Surrogate-model predictions for materials that may not exist (not simulated directly):

ML-DD-RSH-CAM run on BaSb2B2O7 (R32, No. 155), substitutional Te on the Sb site (remark: further charges may be stable) finished: transition level below conduction band (+1/0) = 0.9 eV
ML-HSE06 run on ordered Zr0.75Ti0.25O2 (I-42m, No. 121), substitutional Cl on the O site (remark: further charges may be stable) finished: transition level below conduction band (+1/0) = 0.9 eV
ML-DD-RSH-CAM run on PdGeS3 (C2/m, No. 12), H in an interstitial position (remark: further charges may be stable) finished: transition level below conduction band (+1/0) = 0.5 eV
ML-HSE06 run on K6ZnSi4Ag2S16 (Pmn2_1, No. 31), substitutional In on the Zn site (remark: further charges may be stable) finished: transition level below conduction band (+1/0) = 1.1 eV
ML-r2SCAN with HSE06 band edges run on LaRhO3 (Pnma, No. 62), substitutional N on the O site (remark: further charges may be stable) finished: transition level below conduction band (+1/0) = 1.7 eV
ML-r2SCAN with HSE06 band edges run on Y2S3 (Fddd, No. 70), H in an interstitial position (remark: further charges may be stable) finished: transition level below conduction band (+1/0) = 0.3 eV
ML-HSE06 run on ordered BeSn0.5Si0.5As2 (I-4, No. 82), As vacancy (remark: further charges may be stable) finished: transition level below conduction band (+1/0) = 0.8 eV
ML-HSE06 run on Cu2CdGeSe3S (Cm, No. 8), H in an interstitial position (remark: further charges may be stable) finished: transition level below conduction band (+1/0) = 0.0 eV
ML-r2SCAN with HSE06 band edges run on Bi6Ti3TeO18 (P1, No. 1), substitutional S on the O site (remark: further charges may be stable) finished: transition level below conduction band (+1/0) = 1.6 eV
ML-r2SCAN with HSE06 band edges run on Ga2Se3 (Cc), Sb on Se's site (remark: further charges may be stable) finished: transition level below conduction band (+1/0) = 1.6 eV
ML-DD-RSH-CAM run on Pb3GeO5 (P2_1, No. 4), substitutional Tl on the Pb site (remark: further charges may be stable) finished: transition level below conduction band (+1/0) = 2.9 eV
ML-r2SCAN with HSE06 band edges run on CaCuAs (P6_3/mmc, No. 194), substitutional Mg on the Cu site (remark: further charges may be stable) finished: transition level below conduction band (+1/0) = 0.0 eV